Approximate values from a learned model for known or invented materials (not calculations):

crystal, symmetry, case, functional, result
Be₂VCo₂₀Si₆, "Fm3̄m, No. 225", -, ML-DFT (r2SCAN), magnetisation 0.858 T
As4Te3Se3, Cm, at 300 K, ML-r²SCAN+rVV10, frequency below which heat is carried (90%) 100 cm-1